| Compound | Space group | Method | Result |
|---|---|---|---|
| SrBiB2O6 | R-3 | ML-DFT-r2SCAN | estimated direct gap Eg^dir 1.06 eV |
| ReOPo2 | Pc | ML-r²SCAN+rVV10 | smallest principal value of unscreened ħω_p 0.83 eV |
| Sn14Fe16Lu7Gd5B6 | I4/mmm | ML-DFT-r2SCAN | logarithmic volume derivative of the magnetic moment 0.53 |
| Sr12HfZrSe16 | Fm-3m | ML-r²SCAN+rVV10 and r²SCAN | total IR intensity 5550 km/mol |
| Fe3N2Ga2 | Immm | ML-DFT-r2SCAN | density of states at the Fermi level 0.344 per eV per atom |
| PuPtBa2Se6 | C2/m | ML-r²SCAN shifted to the HSE06 gap | static refractive index n(0) 3.53 |
| Fe6Cu5HgSbPt3 | P-1 | ML-DFT-r2SCAN | smallest principal value of unscreened ħω_p 3.94 eV |
| BaSc3Fe3TiO12 | R3 | ML-r²SCAN+U | in-plane electron effective mass m*ab 15.4 m_0 |
| CuCdCr4S8 | F-43m | ML-DFT-r2SCAN | density of states at the Fermi level 0.418 per eV per atom |
| FeLa3Sr | P1 | ML-DFT-r2SCAN | ρ0λ along the best axis 37.5 ×10⁻¹⁶ Ω m² |
| Ag6Fe2Zn15 | Cm | ML-DFT-r2SCAN | electronic density of states at the Fermi level N(EF) 0.297 per eV per atom |
| Zr2N2S | Immm | ML-DFT-r2SCAN | linear pressure coefficient of Eg 4 meV/GPa |